Formula & Functional & Density (d) [g/cm3] \\
\hline
non-crystalline GeSbSe (atomic ratio Ge:Sb:Se = 26:9:65) & an ML model of a learned potential & 4.2 \\